{"formula": "Al₂Ge₂O₈Sr", "sg": "P2₁/c, no. 14", "case": "Al-on-Ge antisite defect (Al_Ge)", "xc": "ML-HSE06 hybrid DFT", "remark": "further charges may be stable", "acceptor ionization energy (0/1−) [eV]": 1.37}
{"formula": "CuS₈SiSnZn₃", "sg": "Imm2, no. 44", "xc": "ML-r2SCAN meta-GGA", "predicted energy gap [eV]": 0.00}
{"formula": "I₆Mg₂Sn", "sg": "C2/m, no. 12", "xc": "ML-r2SCAN and r2SCAN+rVV10", "high-frequency dielectric constant": 4.82}
{"formula": "amorphous Ge23Si9Te55Se13", "xc": "ML-r2SCAN+D3", "remark": "a learned potential made the glass", "E_form [eV atom⁻¹]": -0.01}
{"formula": "non-crystalline 70.9Al₂O₃-17.1HfO₂-12ZrO₂ (mol%)", "xc": "ML-r2SCAN with HSE06's shift", "remark": "a learned potential made the glass; this method failed a lab check", "predicted E_g (Tauc) [eV]": 5.76}
{"formula": "MnCu7Zn4", "sg": "P-1", "xc": "ML-r2SCAN meta-GGA", "plasma energy [eV]": 5.26}
{"formula": "Mo4Sc3UO12", "sg": "R-3", "xc": "ML-HSE06 hybrid DFT", "predicted energy gap [eV]": 2.14}
{"formula": "SmScS2", "sg": "R-3m", "xc": "ML-HSE06 hybrid DFT", "remark": "4f levels left out", "predicted energy gap [eV]": 0.00}
{"formula": "Ba₃Mo gate electrode on a-HfSiO₄", "xc": "ML-r2SCAN meta-GGA", "remark": "a learned potential made the glass", "unrelaxed work of separation [J m-2]": 2.58}
{"formula": "H₂LuNO₅", "sg": "P2₁, no. 4", "xc": "ML-HSE06 hybrid DFT", "predicted energy gap [eV]": 5.52}
{"formula": "4H SiC (112̄0)/tetragonal CdZnTe₂ (001) [zincblende (100)] interface", "xc": "ML-r2SCAN+rVV10 with HSE06 band edges", "valence band lineup (SiC measured from CdZnTe₂) [eV]": -0.70}
{"formula": "(101) Al₁₀Mn₂Y surface", "sg": "Cmcm, no. 63", "xc": "ML-r2SCAN meta-GGA", "WF [eV]": 4.15}
{"formula": "Ba₇Ga", "sg": "Fm3̄m, no. 225", "xc": "ML-r2SCAN meta-GGA", "ΔH_f [eV atom⁻¹]": -0.05}
{"formula": "Nb6V5Fe6Rh9", "sg": "P4/mmm", "xc": "ML-r2SCAN meta-GGA", "ΔH_f [eV atom⁻¹]": -0.29}
{"formula": "La (001)/spinel-type ZnAl₂O₄ (001) interface", "xc": "ML-r2SCAN+rVV10 with HSE06 band edges", "n-type Schottky barrier height [eV]": 1.22}
{"formula": "AsNd₃Te₃", "sg": "I4₁32, no. 214", "xc": "ML-r2SCAN+rVV10", "bulk modulus K [GPa]": 43.5}
{"formula": "Mg2Cu2Si", "sg": "C2/c", "case": "(101) surface", "xc": "ML-r2SCAN meta-GGA", "H₂O adsorption energy using the regularized-restored SCAN (r²SCAN) functional [eV]": -0.77}
{"formula": "non-crystalline Si₂₄Ge₁₇Te₅₉", "xc": "ML-r2SCAN meta-GGA", "remark": "a learned potential made the glass", "dielectric constant κ (static)": 14.5}
{"formula": "a-Zr₅₇Ni₃₇Mo₆", "xc": "ML-r2SCAN meta-GGA", "remark": "a learned potential made the glass", "volumetric mass density [g/cm3]": 7.43}
{"formula": "La₂MnP₄RaS₉", "sg": "I4/mcm, no. 140", "xc": "ML-r2SCAN+rVV10", "conduction-band effective mass [mₑ]": 3.2}
{"formula": "Au₂Pt₁₆ReTa", "sg": "C2/m, no. 12", "xc": "ML-r2SCAN meta-GGA", "remark": "without LO-TO splitting", "highest Γ-point phonon frequency [cm^-1]": 215}
{"formula": "Al0.9375Ga0.0625As/Al0.375Ga0.625As on InP(001)", "xc": "ML-HSE06 + spin-orbit coupling", "remark": "this method failed a lab check", "valence band lineup (Al₀.₉₃₇₅Ga₀.₀₆₂₅As measured from Al₀.₃₇₅Ga₀.₆₂₅As) [eV]": -0.33}
{"formula": "H₂O₄SiZn", "sg": "C2, no. 5", "xc": "ML-r2SCAN meta-GGA", "effective mass of holes [mₑ]": 5.5}
{"formula": "aluminium (Al)", "sg": "P6₃/mmc, no. 194", "case": "isolated La solute atom", "xc": "ML-r2SCAN meta-GGA", "solution enthalpy referenced to the pure solute element [eV]": 0.24}